Surrogate-model predictions

formula; functional; remark; work of separation [J/m2]
SrAgP(0001) [P63/mmc]/tungsten disulfide (0001) [P63/mmc] interface; surrogate r2SCAN+rVV10; -; 0.93
osmium(0001) [P63/mmc]/MgPdF6(11-20) [R-3] interface; surrogate r2SCAN+rVV10; this method failed a lab check: work of separation; 2.79
V8N(100) [P42/mnm]/BaMg2As2(10-11) [P-3m1] interface; surrogate r2SCAN+rVV10; this method failed a lab check: work of separation; 1.79
strontium(10-10) [P63/mmc]/diplatinum silicide (112) [I4/mmm] interface; surrogate r2SCAN+rVV10; -; 2.77
praseodymium dihydride (111) [Fm-3m]/cesium azide (110) [I4/mcm] interface; surrogate r2SCAN+rVV10; this method failed a lab check: work of separation; 0.07
Pm-3m VIr3(110) on Pm-3n Nb3Te(110); surrogate r2SCAN+rVV10; -; 6.24
lithium phosphide (0001) [P63/mmc]/lutetium tantalate (010) [P2/c] interface; surrogate r2SCAN+rVV10; -; 0.62
tungsten disilicide (110) [I4/mmm]/sodium fluoride (100) [Fm-3m] interface; surrogate r2SCAN+rVV10; this method failed a lab check: work of separation; 0.56
tin(100) [I41/amd]/NbPd3(101) [I4/mmm] interface; surrogate r2SCAN+rVV10; -; 2.9
Co2MnSi(110) [Fm-3m]/Gd2BiO2(001) [I4/mmm] interface; surrogate r2SCAN+rVV10; -; 2.7
Cmce Ga(001) on Pm-3m LaZn(110); surrogate r2SCAN+rVV10; -; 2.21
gold(111) [Fm-3m]/iron diselenide (010) [Pnnm] interface; surrogate r2SCAN+rVV10; this method failed a lab check: work of separation; 1.07
C2/m Ti8Se3(001) on I4/m Ga2Te5(121); surrogate r2SCAN+rVV10; this method failed a lab check: work of separation; 2.19
Cu2HgSiS4(010) [Pmn21]/zinc germanium nitride (100) [Pna21] interface; surrogate r2SCAN+rVV10; -; 0.89
Nb5N6(10-10) [P63/mcm]/indium(110) [I4/mmm] interface; surrogate r2SCAN+rVV10; -; 2.12
P6222 NbGe2(10-10) on I-43d Cu15Si4(110); surrogate r2SCAN+rVV10; -; 3.11
molybdenum mononitride (10-10) [P63mc]/gold(100) [Fm-3m] interface; surrogate r2SCAN+rVV10; -; 2.34
YbIn(111) [Pm-3m]/BaMg2As2(0001) [P-3m1] interface; surrogate r2SCAN+rVV10; this method failed a lab check: work of separation; 1.14
P63/mmc Cr2AlC(0001) on R-3c InF3(01-12); surrogate r2SCAN+rVV10; this method failed a lab check: work of separation; 2.62
Nb2AlC(0001) [P63/mmc]/SrGa4(101) [I4/mmm] interface; surrogate r2SCAN+rVV10; -; 3.43
Cu2ZnSiTe4(001) [I-42m]/zinc orthostannate (001) [Imma] [spinel (100)] interface; surrogate r2SCAN+rVV10; -; 0.98
P-3m1 La2O2Se(0001) on P63/mmc LaSeF(0001); surrogate r2SCAN+rVV10; -; 1.1
Cmc21 Ca3Ti2O7(100) on P-4m2 AlGaAs2(001) [zincblende (100)]; surrogate r2SCAN+rVV10; -; 1.18
P-3m1 SiTe2(0001) on C2/c Ba2ZnO3(001); surrogate r2SCAN+rVV10; this method failed a lab check: work of separation; 0.44